Estimated by a model fitted to DFT

* SiC in F-43m, substitutional Lu on the Si sublattice diffusing with a Si vacancy in the +1 charge state, 3C: ML-estimated r2SCAN migration barrier 6.39 eV
* BAs, Se(i)(-2), zinc-blende: ML-r2SCAN energy barrier for diffusion (excluding formation) 1.78 eV
* SnO2 in P42/mnm, In interstitial in the +1 charge state, rutile: surrogate r2SCAN hopping barrier for long-range diffusion 0.78 eV
* GeO2 in P3121, Mn(i), q = 0, α-quartz: surrogate r2SCAN migration barrier 0.38 eV
* diamond, La substituting C and migrating via a C vacancy in charge state -1: ML-estimated r2SCAN rate-limiting migration barrier 8.73 eV
* ZnS in F-43m, +1 state of Ta(i), zinc-blende: surrogate HSE06 migration energy 1.12 eV
* ZnTe in F-43m, migration of interstitial Ge, zinc-blende, charge +1: ML-r2SCAN migration barrier 0.57 eV
* GaSb, Li_Ga with a neighbouring V_Ga in the +1 charge state, zinc-blende: surrogate r2SCAN rate-limiting migration barrier 1.3 eV